{"formula": "Pd₇CaBi₂As₂", "sg": "C2/m, No. 12", "xc": "ML-r²SCAN", "atomic volume [Å³ per atom]": 19.7}
{"formula": "Zr3Al2Ga", "sg": "Cmmm", "xc": "ML-r²SCAN", "product of electrical resistivity ρ and carrier mean free path λ [×10⁻¹⁶ Ω m²]": 11.2}
{"formula": "FeRhSr6", "sg": "C2/m", "xc": "ML-r²SCAN", "predicted band gap including spin-orbit coupling [eV]": 0.00}
{"formula": "copper magnesium tin selenide", "sg": "Pmn2₁, No. 31", "xc": "ML-r2SCAN+rVV10", "frequency of the highest longitudinal optical (LO) mode at the Γ point [cm-1]": 298}
{"formula": "V3ClF7", "sg": "P42/mmc", "xc": "ML-r2SCAN+U", "energetic preference for ferromagnetism over the lowest-lying alternative ordering [meV per magnetic atom]": -1}
{"formula": "In₀.₅₆₂₅Al₀.₀₆₂₅Ga₀.₃₇₅As/GaAs₁₋ₓSbₓ (x = 0.0625) heterojunction, strained to GaAs₀.₇₅Sb₀.₂₅ (001)", "xc": "ML-HSE06 + SOC", "predicted band gap Eg of the first layer [eV]": 0.73}
{"formula": "FeB₁₂P₅", "sg": "P2₁, No. 4", "xc": "ML-DD-r2SCANH with spin-orbit coupling", "Eg^dir − Eg (DD-r2SCANH) [eV]": 0.087}
{"formula": "K2LiHgCl5", "sg": "Cmc21", "xc": "ML-r2SCAN+rVV10 shifted to the HSE06 gap", "refractive index at 589 nm for light polarized along c": 1.77}
{"formula": "Sc₁₂Al₃N₈", "sg": "P4/m, No. 83", "xc": "ML-r²SCAN", "reflectance at 650 nm [%]": 41.4}
{"formula": "ScMo₂As₂", "sg": "I4/mmm, No. 139", "xc": "ML-r²SCAN", "reflectivity at the bottom of the spectral dip [%]": 47.3}
{"formula": "Al₃CoB₃P₄O₂₁", "sg": "P1̄, No. 2", "xc": "ML-r2SCAN+U shifted to the HSE06 gap", "predicted optical absorption onset relative to Eg [eV]": 0.644}
{"formula": "KFe(HAsO3)2", "sg": "P63mc", "xc": "ML-r2SCAN+U and HSE06", "maximum longitudinal piezoelectric voltage coefficient [mV m/N]": 183}
{"formula": "WCu3Al2", "sg": "P4/mmm", "xc": "ML-r²SCAN", "single-crystal elastic constant C13 [GPa]": 143}
{"formula": "Mn₄Rh₅Au", "sg": "P4/mmm, No. 123", "xc": "ML-r²SCAN", "maximum local spin magnetic moment μ_spin within a sphere [μ_B]": 3.78}
{"formula": "Sr₃GaN₃(0001) grown on cubic LaAlO₃(110)", "xc": "ML-r2SCAN+rVV10", "interface dipole [eV]": -1.12}
{"formula": "La9Sb5O5", "sg": "P4/n", "xc": "ML-r2SCAN+rVV10", "interband part of Im ε(ω) at a photon energy of 2 eV": 5.81}